Machine-learning estimates for real and hypothetical materials (not calculations).

tetragonal AsBBi₄O₁₂Si (space group #119) | ML-DFT (r2SCAN) | static dielectric constant: 33.7
amorphous Fe70B20Ti10 | ML-DFT (r2SCAN) (remark: a learned potential made the glass) | formation energy: -0.02 eV/atom